Machine-learning estimates, not calculations

## silica (SiO₂) (P3₂21), migration of the Cu interstitial, α-quartz, doubly positive
ML-predicted r²SCAN results
migration barrier: 0.14 eV

## zinc blende SiGe (F4̄3m), complex of a Co atom occupying a Si lattice site and a Pd atom occupying a Ge lattice site (CoSi–PdGe), an ordered alloy
ML-HSE results
remark: shallow levels aren't counted
transition level above valence band (-1/-2): 0.95 eV

## sinoite (disilicon dinitride oxide), complex of a Ge atom occupying a Si lattice site and a N-on-O antisite defect (GeSi–NO)
surrogate HSE results
remark: shallow levels aren't counted
transition level below conduction band (+2/+1): 6.57 eV

## periclase (magnesium oxide), complex of a Sc atom occupying a Mg lattice site and a Cl interstitial (Sc_{Mg}–Clᵢ)
ML-estimated HSE results
remark: shallow levels aren't counted
transition level above valence band (+1/0): 3.71 eV